Estimates, from a fitted model

Columns: ML-estimated refractive index; ML-estimated compression modulus [gigapascals]
SrZn10As2P6O31: 1.7 85
V3Be2K3Cl2O18: 1.7 25.9
Gd2S2O7: 1.8 88
hydrogen selenide: 1.8 7.9
V2Ni2S10BBi (P21/m, monoclinic): 3.2 46.7
CdCrH2O5: 2.0 42.9
Mn2Rb2Se3O12: 1.7 35.6
K0.92Na0.08BSi2O6: 1.6 72
K4Sm3MgF15: 1.4 53
LiKSeO4: 1.5 28.0
TlRbO2: 2.2 85
AgTmS2: 2.6 65
Mg2.97Fe0.03P2O8: 1.5 88
NaHCl2: 1.5 15.1
Cu2BO2N: 2.4 70
Ba4HfCdF14: 1.5 60
BiNa2RbO3: 1.9 32.6
ZnC2O2: 1.8 61
KBiSeCl2O4: 1.8 24.3
TaBaCl7: 1.8 18.8
Rb3SbS3: 2.0 15.7
Gd3Ge2Se8Br: 2.8 46.9
PtCsF3: 1.8 39.0